rhombohedral Y₃NaK₂S₆ [#166]
functional: ML-HSE
birefringence Δn: 0.21

monoclinic Cs₂GeSe₄ (100) [#12]
functional: ML-r2SCAN+rVV10
predicted band gap energy at the crystal face: 2.0 eV

SrLaCu4 [Immm]
functional: ML-r²SCAN
minimum plasma frequency: 3.7 eV

hexagonal Al₆Au₃Ca₂ [#189]
functional: ML-r²SCAN
electronic DOS g(EF): 0.36 per eV per atom

rhombohedral Y₂La₃Se₆ [#166]
functional: ML-r2SCAN+rVV10
imaginary part of the interband dielectric function at 2 eV: 1.8

Ca2Pd3NiAs4 [P-4m2]
functional: ML-r²SCAN
cell volume per atom: 19 A^3/atom

Rb3K5Br8 [R-3m]
functional: ML-r2SCAN+rVV10
predicted hydrostatic deformation potential of the gap (dE_g/dlnV): -2.8 eV

Nb14Ga3Sn2 [Im-3m]
functional: ML-r²SCAN
imaginary relative permittivity (2nk) at 633 nm: 27

rhombohedral Cr₂C₃O₆ [#167]
functional: ML-r2SCAN and HSE06
maximum polar LO phonon wavenumber: 1820 cm^-1

Sc2Ru5B2As [P4/mbm]
functional: ML-r²SCAN
bulk modulus: 233 GPa

orthorhombic NiSc₂Si [#38]
functional: ML-r²SCAN
imaginary part of the interband dielectric function at 1 eV: 33

tetragonal Ni₆ZnTi [#123]
functional: ML-r²SCAN
imaginary part of the interband dielectric function at 1.5 eV: 51